Neural-network predictions for materials that may not exist (not calculations)

Calculations on amorphous Si38Ti33Y29 oxide with an ML model of a learned potential yield a density of 3.79 g/cm^3. With an ML model of a learned potential, we obtain for a-Si0.52Ta0.35Y0.13O2.11 a density of 4.38 g/cm^3. Calculations on amorphous Ge57Se23Ga20 with an ML model of a learned potential yield a density of 4.81 g/cm^3. Calculations on a-Ge0.36As0.16S0.48 with an ML model of a learned potential yield a density of 3.45 g/cm^3. With an ML model of a learned potential, we obtain for a-Al0.07As0.33Sb0.05Te0.55 a density of 5.34 g/cm^3. With an ML model of a learned potential, we obtain for amorphous Al49Si42La9 oxide a density of 2.93 g/cm^3. Calculations on a-Si0.68Y0.16Mg0.1Sc0.06O1.79 with an ML model of a learned potential yield a density of 2.84 g/cm^3. With an ML model of a learned potential, we obtain for a-Ga0.13Sb0.15Se0.72 a density of 4.81 g/cm^3. With an ML model of a learned potential, we obtain for a-Si0.63Sc0.27Mg0.1O1.765 a density of 2.64 g/cm^3. With an ML model of a learned potential, we obtain for a-Al0.62Si0.31Ti0.07O1.69 a density of 2.69 g/cm^3. With an ML model of a learned potential, we obtain for a-Si0.61La0.33Al0.06O1.805 a density of 3.74 g/cm^3. Calculations on a-Ga0.13Sb0.42Se0.45 with an ML model of a learned potential yield a density of 5.37 g/cm^3. With an ML model of a learned potential, we obtain for amorphous Si57Ta22Al21 oxide a density of 3.36 g/cm^3. With an ML model of a learned potential, we obtain for amorphous Si87Mg13 oxide a density of 2.25 g/cm^3. With an ML model of a learned potential, we obtain for amorphous Te96Mg4 oxynitride with 16% N a density of 4.70 g/cm^3. With an ML model of a learned potential, we obtain for a-SiYTiOxNy (Si:Y:Ti = 52:42:6, O:N = 86:14) a density of 3.77 g/cm^3.